ML estimates:

crystal, space group, case, functional, result
Sc3AsTe3, P-1, -, ML-r2SCAN+rVV10, mean lattice thermal conductivity with one isotope of each element at 300 K by the Boltzmann equation in r2SCAN 3.8 W/(m K)
Ag2ZnSiSe4, I-4, temperature: 300, ML-DFT (r2SCAN), mean lattice thermal conductivity with one isotope of each element at 300 K by the Boltzmann equation in r2SCAN 0.52 W/(m K)
Mg3HgSe4, P-43m, -, ML-DFT (r2SCAN), mean lattice thermal conductivity with one isotope of each element at 300 K by the Boltzmann equation in r2SCAN 3.3 W/(m K)
Mg3BeZn2Ge9Se15, P1, temperature: 300, ML-r2SCAN+rVV10, mean lattice thermal conductivity with one isotope of each element at 300 K by the Boltzmann equation in r2SCAN 2.54 W/(m K)
KSr3NiO8, P2_1/c, -, ML-DFT (r2SCAN), mean lattice thermal conductivity with one isotope of each element at 300 K by the Boltzmann equation in r2SCAN 1.92 W/(m K)
Mg6As2PRh3N12, C2/c, -, ML-DFT (r2SCAN), mean lattice thermal conductivity with one isotope of each element at 300 K by the Boltzmann equation in r2SCAN 17.3 W/(m K)
K2Se, C2, calculated at 300 K, ML-r2SCAN+rVV10, isotopically pure lattice thermal conductivity 1.38 W/(m K)
NiPtF6, P-1, calculated at 300 K, ML-DFT (r2SCAN), isotopically pure lattice thermal conductivity 8.2 W/(m K)
Sr3Al2P4, Pnnm, calculated at 300 K, ML-r2SCAN+rVV10, isotopically pure lattice thermal conductivity 4.2 W/(m K)
Na2Mg3Hf6Te16, P2_1, -, ML-DFT (r2SCAN), mean lattice thermal conductivity with one isotope of each element at 300 K by the Boltzmann equation in r2SCAN 0.87 W/(m K)
Sr5SnS6, C2/m, -, ML-r2SCAN+rVV10, mean lattice thermal conductivity with one isotope of each element at 300 K by the Boltzmann equation in r2SCAN 2.95 W/(m K)
In3GaSeS3, P1, -, ML-r2SCAN+rVV10, mean lattice thermal conductivity with one isotope of each element at 300 K by the Boltzmann equation in r2SCAN 3.4 W/(m K)
K2LuIO6, Fm-3m, calculated at 300 K, ML-DFT (r2SCAN), isotopically pure lattice thermal conductivity 7.7 W/(m K)
Sr3ZnON2, P4/mmm, at 300 K, ML-DFT (r2SCAN), isotopically pure lattice thermal conductivity 5.5 W/(m K)
Ba3Se2S, C2/c, calculated at 300 K, ML-r2SCAN+rVV10, isotopically pure lattice thermal conductivity 4.6 W/(m K)
PbCdF6, R-3, at 300 K, ML-DFT (r2SCAN), isotopically pure lattice thermal conductivity 2.06 W/(m K)